Estimated by a model fitted to DFT

theta-Al2O3 (C2/m), Mg on Al's site next to interstitial C by ML-estimated HSE (remark: shallow levels aren't counted) -> charge-state transition level (2+/+) under the CBM 5.32 eV